{"formula": "scandium tellurate", "sg": "P321", "xc": "ML-DFT-r2SCAN", "largest thickness coupling k2 [%]": 0.0}
{"formula": "GeNb(AsO4)3", "sg": "R3c", "xc": "ML-DFT-r2SCAN", "largest thickness coupling k2 [%]": 0.3}
{"formula": "Cd9Sn6P12H8", "sg": "Fdd2", "xc": "ML-r²SCAN+rVV10 and r²SCAN", "largest thickness coupling k2 [%]": 0.6}
{"formula": "barium dichromate", "sg": "P2_1", "xc": "ML-DFT-r2SCAN", "largest thickness coupling k2 [%]": 1.7}
{"formula": "Sm3MnRhS7", "sg": "P6_3", "xc": "ML-r²SCAN and HSE06", "largest thickness coupling k2 [%]": 7.1}
{"formula": "magnesium hexafluoroantimonate", "sg": "C2", "xc": "ML-r²SCAN+rVV10 and r²SCAN", "largest thickness coupling k2 [%]": 0.3}
{"formula": "WMo3Se4S4", "sg": "P3m1", "xc": "ML-r²SCAN+rVV10 and r²SCAN", "largest thickness coupling k2 [%]": 0.1}
{"formula": "BGaAs2", "sg": "I-42d", "xc": "ML-r²SCAN+rVV10 and r²SCAN", "largest thickness coupling k2 [%]": 0.3}
{"formula": "AgMg2ScO4", "sg": "I-42m", "xc": "ML-DFT-r2SCAN", "largest thickness coupling k2 [%]": 1.1}
{"formula": "Al2TeO6", "sg": "P21212", "xc": "ML-DFT-r2SCAN", "largest thickness coupling k2 [%]": 0.0}
{"formula": "Ba3P4", "sg": "Fdd2", "xc": "ML-r²SCAN+rVV10 and r²SCAN", "largest thickness coupling k2 [%]": 0.2}
{"formula": "RbRhMo2O8", "sg": "I-4", "xc": "ML-DFT-r2SCAN", "largest thickness coupling k2 [%]": 0.5}
{"formula": "Ge3AsS4Br", "sg": "Cc", "xc": "ML-DFT-r2SCAN", "largest thickness coupling k2 [%]": 1.7}
{"formula": "Lu3TaAl4TeO15", "sg": "Cm", "xc": "ML-DFT-r2SCAN", "largest thickness coupling k2 [%]": 2.9}
{"formula": "Na2GeSb4As2S15", "sg": "C2", "xc": "ML-r²SCAN and HSE06", "largest thickness coupling k2 [%]": 6.9}
{"formula": "RaSrAg2S2F2", "sg": "P4mm", "xc": "ML-DFT-r2SCAN", "largest thickness coupling k2 [%]": 0.4}